Neural-network predictions (not simulated directly)

## NpMnAlO5 (space group Pbam)
ML-r²SCAN+U results
effective hole mass: 6 m₀